Surrogate-model predictions

Pm-3m TiIr3(100) on Fm-3m Pt(100); estimated r2SCAN+rVV10; work of separation 6.87 J/m^2
Fm-3m RbI (110)/Ima2 Ca2Al2O5 (010) junction; estimated r2SCAN+rVV10; work of separation 0.65 J/m^2
Pnnm FeAs2 (101)/Amm2 KNbO3 (100) junction; estimated r2SCAN+rVV10; work of separation 0.43 J/m^2
P21/m ZrTe3 (001)/Pm-3n Nb3Sn (100) junction; estimated r2SCAN+rVV10; work of separation 2.03 J/m^2
Fm-3m TiC(100) on Imma BaAg2(121); estimated r2SCAN+rVV10; work of separation 1.45 J/m^2
Fm-3m RbCl (100)/Fm-3m LaN (100) junction; estimated r2SCAN+rVV10; work of separation 0.28 J/m^2
P63/mmc WS2 (0001)/P21/c As2S3 (010) junction; estimated r2SCAN+rVV10; work of separation 0.26 J/m^2
Fm-3m SrO (100)/Fm-3m Rb2SnCl6 (100) junction; estimated r2SCAN+rVV10; work of separation 0.24 J/m^2